Rough figures, taken from calculations and perturbed at random

cuprite Cu2O, Zn on the Cu site beside Mg on the Cu site by approximate HSE06 (remark: the host may rearrange around Mg_Cu–Zn_Cu(0); the host may rearrange around Mg_Cu–Zn_Cu(-1); at or just beyond a band edge in HSE06) => E_C − ε(0/-1) 0.4 eV